Estimated by a model fitted to DFT

{"compound": "3C-SiC", "system": "complex of Zn replacing a C atom and a Cu interstitial", "method": "estimated HSE06", "equilibrium binding energy at mid-gap [eV]": 1.35}